Neural-network predictions for known or invented materials (not simulated directly):

Formula & Symmetry & Functional & Result \\
\hline
Rb$_{2}$TcBr$_{5}$Cl & P-3m1 & ML-HSE06, on the structure from r²SCAN+rVV10 & electronic contribution to the relative permittivity at the HSE06 level 3.62 \\
TmBi$_{2}$O$_{4}$Cl & I4/mmm & ML-r²SCAN & high-frequency dielectric constant 5.15 \\
Zn$_{8}$In$_{6}$Co$_{3}$O$_{23}$ & P6$_{3}$/mmc & ML-r²SCAN & ε$_{∞}$ (r2SCAN) 5.70 \\
Li$_{2}$SnP$_{6}$O$_{18}$ & P1 & ML-HSE06 & high-frequency dielectric constant 2.41 \\